At the ML-r²SCAN level, monoclinic Sc₂SnS₅ (space group C2/m) shows an enthalpy of formation of -1.5 eV/atom.
According to ML-r²SCAN, rhombohedral Tm₂N (space group R-3m) has an enthalpy of formation of -1.4 eV/atom.
According to ML-r2SCAN+rVV10, Co2CrTe3 (space group P21/m) has an enthalpy of formation of -0.1 eV/atom.
At the ML-r2SCAN+rVV10 level, monoclinic Cs₂Cd₃I₈ (space group Cm) shows an enthalpy of formation of -1.0 eV/atom.
At the ML-r²SCAN level, tetragonal Nb₂ON₂F (space group P-4) shows an enthalpy of formation of -2.0 eV/atom.
At the ML-r²SCAN level, monoclinic Sr₃Cu₂Mg₂As₄ (space group C2/m) shows an enthalpy of formation of -1.0 eV/atom.
At the ML-r²SCAN level, trigonal Ta₇Y₂ (space group P-3m1) shows an enthalpy of formation of 0.1 eV/atom.
At the ML-r²SCAN level, Y8Zr (space group P4/mmm) shows an enthalpy of formation of 0.1 eV/atom.
According to ML-r2SCAN+rVV10, MgNb2Te8O4 (space group Pbcn) has an enthalpy of formation of -1.2 eV/atom.
According to ML-r2SCANh, triclinic AgTeO₄ (space group P-1) has an enthalpy of formation of -0.6 eV/atom.
At the ML-r²SCAN level, monoclinic Ag₇V₈O₂₄ (space group Pm) shows an enthalpy of formation of -1.9 eV/atom.
At the ML-HSE level, Sm2YFe6N9 (space group R-3) shows an enthalpy of formation of -0.6 eV/atom.
At the ML-r²SCAN level, monoclinic Ni₂PtTe₂ (space group P2₁/m) shows an enthalpy of formation of -0.2 eV/atom.
At the ML-r2SCAN+rVV10 level, rhombohedral PaOSeCl (space group R3m) shows an enthalpy of formation of -2.6 eV/atom.
At the ML-r²SCAN level, NdSO3 (space group Pmna) shows an enthalpy of formation of -2.6 eV/atom.
According to ML-r²SCAN, cubic Y₃InN (space group Pm-3m) has an enthalpy of formation of -1.2 eV/atom.